Surrogate-model predictions

| formula | space group | system | theory | pair binding energy at total charge -4 [eV] |
|---|---|---|---|---|
| monoclinic HfO2 | P21/c | complex of one O atom in place of a host Hf atom and In substituting for Hf at nearest-neighbour separation | surrogate HSE06 | -0.18 |